# Approximate values from a learned model for real and hypothetical materials (not first-principles results)

| crystal | space group | method | C44 [GPa] |
|---|---|---|---|
| LaPtGa5 | P4/mmm | ML-r2SCAN meta-GGA | 43 |
| Nb4VW5 | P4/mmm | ML-r2SCAN meta-GGA | 52 |
| GaRhY2Zn | Imm2 | ML-r2SCAN meta-GGA | 31 |
| Co6Cu3Sb2Sn | Fm-3m | ML-r2SCAN meta-GGA | 90 |
| Br12Cs3PmTl2 | Pmn21 | ML-r²SCAN+rVV10 | 7 |
| AsBiCa2N | P4/mmm | ML-r2SCAN meta-GGA | 23 |
| AuBaLaTe3 | Cmcm | ML-r²SCAN+rVV10 | 3 |
| AlSeBr7 | Pc | ML-r²SCAN+rVV10 | 5 |
| Bi3GaS6 | Cmc21 | ML-r²SCAN+rVV10 | 16 |
| ordered Ta2In0.5Ga0.5C | P-6m2 | ML-r2SCAN meta-GGA | 137 |
| O11Ru2V3Zn | P-1 | ML-r²SCAN+U | 67 |
| Co4Cu3O12 | Im-3 | ML-r²SCAN+U | 104 |
| Al4Ca2PtZn | Amm2 | ML-r2SCAN meta-GGA | 38 |
| La2SiNiSn4 | Amm2 | ML-r2SCAN meta-GGA | 36 |
| BrCaClH2Ni | C2 | ML-r2SCAN meta-GGA | 16 |
| O25PTa9 | C2 | ML-r2SCAN meta-GGA | 71 |
| CdIn2Se2S2 | C2 | ML-r²SCAN+rVV10 | 26 |
| BaPt2Sc2 | I4/mmm | ML-r2SCAN meta-GGA | 20 |
| ScOsSi | I4/mcm | ML-r2SCAN meta-GGA | 87 |
| Zr5V5Zn2O16 | Cc | ML-r2SCAN meta-GGA | 64 |
| C10H18Bi2NiO8 | P21/c | ML-r²SCAN+rVV10 | 11 |
| LaCo2Cu2Ag | Cmmm | ML-r2SCAN meta-GGA | 41 |
| CaSr6Mg | I213 | ML-r2SCAN meta-GGA | 6 |
| Ca3Al5Zn4Ag10 | P-31m | ML-r2SCAN meta-GGA | 25 |